Estimates, from a fitted model

For each compound: ML-estimated volume per atom V₀ [Å³ per atom]; ML-estimated incompressibility [GPa]
LiZr₂PdF₁₁ is 13.94 32.0
Nd₂LiRuO₆ is 11.88 127
TaZn₃Sn₃Se₉O₄ is 24.4 33.0
SrFeSn is 25.9 49.9
K₃Zr₂TcCl₂O₂ is 20.8 55
CsMnAsO₅ is 16.44 45.4
Ba₂InGaSe₅ is 29.4 39.2
Rb₃TeO₃F is 22.3 22.5
PtVF₆ is 13.16 20.5
Ho₂TeW₂O₁₃ is 13.08 115
Bi2S1.8Se1.2 is 26.5 42.2
ZnH₆SNClO₂ is 11.26 25.1
ClCu₂H₄Pt₅SSe is 13.83 99
LuPd₆As₄ is 16.36 134
Pr₃Co₂₉Ge₄P₁₀ (P4/nmm) is 12.49 172
Ba₂HN₀.₉₂P₀.₀₈ is 24.3 31.4
Bi₀.₇₃Na₀.₂₇Ti₀.₇Zr₀.₃O₃ is 12.68 102
LiBrO3 is 13.27 30.4
Ba₆Na₂Nb₂As₂O₁₇ is 15.19 80
La₁₁Al₁₂Ge₁₆ is 22.7 74
Sr₃Rh₄Ge₁₃ is 19.52 90
KEr₂CuS₄ is 22.3 62
Al₄Fe₁₃Si₂Sb₂O₂₈ is 10.61 168
KSeO₂N₆ is 15.07 17.7